Provenance: each value below was estimated by a machine-learned model emulating the named method, and none was calculated or measured. Some random noise has been added.

This section concerns As on O's site next to S on O's site in HfSiO4 (I41/amd), whose binding energy for neutral defects (energy released on pairing) in estimated DFT-HSE06 is 0.13 eV.
In the estimated DFT-HSE06 description of a selenium-on-oxygen substitution adjacent to a phosphorus-on-magnesium substitution (Se_O–P_Mg) in MgO (magnesium oxide), the E_bind (isolated defects minus complex) for neutral pair from neutral constituents is about 0.71 eV.
For the complex binding energy (neutral pair from neutral constituents, isolated defects minus complex) for a Zr vacancy defect paired with Re substituting for Zr in ordered Hf0.5Zr0.5O2 (Pc, No. 7, alloy in an ordered configuration), the estimated DFT-HSE06 value is 2.40 eV.
Based on estimated DFT-HSE06, the binding energy (positive if they attract) (between neutral defects) for the fluorine-antimony pair (F$_\text{i}$–Sb$_\text{As}$) in B3 aluminum arsenide is estimated at about 0.6 eV.
What does estimated DFT-HSE06 give for the complex binding energy (energy cost of separating the pair) for neutral defects of a Mo–C defect pair (Mo_Zn–C_i) in zinc blende ZnTe? 4.1 eV.
Note on the complex formed by a Zn vacancy and Se at the Te position in zinc telluride: binding energy (positive if they attract) (between neutral defects) with estimated DFT-HSE06 is about 0.02 eV.
Estimated DFT-HSE06 | a defect pair of an O vacancy and a Na dopant on a Zr site in monoclinic HfZrO4 (Pc, no. 7, chemically ordered alloy) | pairing energy (energy cost of separating the pair) for neutral pair from neutral constituents | 7.2 eV
Property: association energy for neutral defects (> 0 is attractive); system: the B–Br complex (B_{i}–Br_{N}) in β-silicon nitride; estimated DFT-HSE06 value: 0.39 eV.
